Estimates for ideal, clean interfaces

ML-estimated r²SCAN+rVV10 predicts that an AgCd2GaS4 (100)/ThSiO4 (100) stack has a work per unit area to separate the interface into two free surfaces of 0.8 J m⁻².

ML-estimated r²SCAN+rVV10 predicts that a TaAs2 (20-1)/NiGe (001) stack has a work per unit area to separate the interface into two free surfaces of 2 J m⁻².

ML-estimated r²SCAN+rVV10 gives a TaB (111)/Al (100) stack a work per unit area to separate the interface into two free surfaces of 3.6 J m⁻².

ML-estimated r²SCAN+rVV10 gives an AuSn (10-10)/HfB2 (10-11) stack a work per unit area to separate the interface into two free surfaces of 1.9 J m⁻².

ML-estimated r²SCAN+rVV10 predicts that a TaNi2 (112)/PmPo (100) stack has a work per unit area to separate the interface into two free surfaces of 2.5 J m⁻².

ML-estimated r²SCAN+rVV10 gives an AgAuF4 (100)/hexagonal GaN (11-20) stack a work per unit area to separate the interface into two free surfaces of 2 J m⁻².

ML-estimated r²SCAN+rVV10 predicts that a RuAl (100)/SrZn2P2 (0001) stack (remark: this method failed a lab check: work of separation) has a work per unit area to separate the interface into two free surfaces of 3.3 J m⁻².

ML-estimated r²SCAN+rVV10 gives a Co2MnAl (100)/Au2O3 (110) stack (remark: this method failed a lab check: work of separation) a work per unit area to separate the interface into two free surfaces of 5.1 J m⁻².